Rough figures, taken from calculations and perturbed at random

HfZrO4 (space group Pc), nearest-neighbor pair of Ta on the Hf site and Al substituting for Zr, an ordered alloy
functional: approximate HSE06
remark: some electrons of Al_Zr–Ta_Hf(-3) may be the host's own; some electrons of Al_Zr–Ta_Hf(-4) may be the host's own
position of the -3/-4 level above the VBM: 5.74 eV

fluorite CeO2, vacancy on the O site
functional: approximate HSE06
remark: a lower state of v_O(+1) may be missing
thermodynamic charge transition level (+2/+1) from the valence band: 3.38 eV

4H-SiC, Ti_Si substitutional defect adjacent to a single Si vacancy
functional: approximate HSE06
remark: Ti_Si–v_Si(-4) may not be converged; Ti_Si–v_Si can rearrange into a lower defect
-3/-4 level, VBM-referenced: 3.17 eV

α-Al2O3, 1NN complex of Zn at a site normally held by Al with Ca on the Al sublattice
functional: approximate HSE06
thermodynamic 0/-1 level above the valence band: 1.14 eV

baddeleyite (ZrO2), nearest-neighbour pair of Ca on the Zr sublattice and C occupying one O site
functional: approximate HSE06
remark: the host may rearrange around C_O–Ca_Zr(+2); the host may rearrange around C_O–Ca_Zr(+1)
thermodynamic +2/+1 level above the valence band: 2.97 eV

wurtzite ZnO, Sn_Zn-V_O complex
functional: approximate HSE06
remark: Sn_Zn–v_O(+4) may not be converged
+4/+2 ionization level above the VBM: -0.66 eV

hexagonal La2O3 (space group P-3m1), V_O-V_O complex
functional: approximate HSE06
ε(+1/0) above the valence band maximum: 4.36 eV

wurtzite AlN (space group P63mc), Si on Al's site next to interstitial N
functional: approximate HSE06
remark: the host may rearrange around Si_Al–N_i(-2)
0/-2 charge-state transition energy above the VBM: 5.02 eV

monoclinic HfO2, F on O's site next to N on O's site
functional: approximate HSE06
+5/+3 level relative to the VBM: 0.96 eV

silicon, one Fe atom in an interstitial position directly beside a single Al atom replacing Si
functional: approximate HSE06
remark: at or just beyond a band edge in HSE06
ε(0/-1) referenced to the valence band edge: 0.99 eV

wurtzite GaN, C-on-N substitution directly beside P at a site normally held by N
functional: approximate HSE06
transition level above valence band (0/-1): 1.33 eV

β-Ga2O3, Be_Ga-In_Ga pair
functional: approximate HSE06
E(+1/0) − E_VBM: 0.42 eV

C (space group Fd-3m), Sn occupying one C site adjacent to Sn on the C sublattice
functional: approximate HSE06
remark: Sn_C–Sn_C(+2) may not be converged; Sn_C–Sn_C(+1) may not be converged
position of the +2/+1 level above the VBM: 1.47 eV

quartz (SiO2) (space group P3221), boron in place of one silicon atom paired with carbon on the oxygen site
functional: approximate HSE06
thermodynamic 0/-1 level above the valence band: 5.84 eV

zinc-blende SiGe (space group F-43m), C_Si-H_i complex, an ordered alloy
functional: approximate HSE06
remark: C_Si–H_i(+1) can rearrange into a lower defect; C_Si–H_i can rearrange into a lower defect
+1/0 charge-state transition energy above the VBM: 0.21 eV